Machine-learning estimates, not calculations

Calculations on TaMoN(001) covered by Ti2AlC(0001) with ML-estimated r2SCAN+rVV10 yield an ideal work of separation (W_sep) of 3.43 J m-2. Calculations on NaF(100) covered by AlGaAs2(100) [zincblende (110)] with ML-estimated r2SCAN+rVV10 yield an ideal work of separation (W_sep) of 0.49 J m-2. With ML-estimated r2SCAN+rVV10, we obtain for Cu2CdGeTe4(110) covered by Ti2O3(0001) (remark: this method failed a lab check: work of separation) an ideal work of separation (W_sep) of 1.23 J m-2. With ML-estimated r2SCAN+rVV10, we obtain for SnTe(100) covered by PtSn(10-11) (remark: this method failed a lab check: work of separation) an ideal work of separation (W_sep) of 1.6 J m-2. Calculations on TiSi2(001) (Cmcm) covered by Na(110) with ML-estimated r2SCAN+rVV10 yield an ideal work of separation (W_sep) of 1.06 J m-2. With ML-estimated r2SCAN+rVV10, we obtain for Fd-3m C(110) on F-43m TbNiSb(110) an ideal work of separation (W_sep) of 3.11 J m-2. With ML-estimated r2SCAN+rVV10, we obtain for Pm-3n Nb3Au(100) on P63/mmc Co(0001) an ideal work of separation (W_sep) of 3.97 J m-2. With ML-estimated r2SCAN+rVV10, we obtain for Bi2O2Te(101) covered by Bi4Se3(0001) (remark: this method failed a lab check: work of separation) an ideal work of separation (W_sep) of 0.35 J m-2. Calculations on SrPd2(111) covered by Au(110) with ML-estimated r2SCAN+rVV10 yield an ideal work of separation (W_sep) of 2.38 J m-2. Calculations on tetragonal ZrO2(100) covered by Ti2AlN(0001) with ML-estimated r2SCAN+rVV10 (remark: this method failed a lab check: work of separation) yield an ideal work of separation (W_sep) of 2.57 J m-2. Calculations on Rh(111) covered by Sc5Si3(0001) with ML-estimated r2SCAN+rVV10 yield an ideal work of separation (W_sep) of 4.47 J m-2. Calculations on ZrAl3(001) covered by MoP(0001) with ML-estimated r2SCAN+rVV10 yield an ideal work of separation (W_sep) of 4.88 J m-2. With ML-estimated r2SCAN+rVV10, we obtain for TlSbTe2(01-12) covered by CuAl(001) (remark: this method failed a lab check: work of separation) an ideal work of separation (W_sep) of 1.27 J m-2.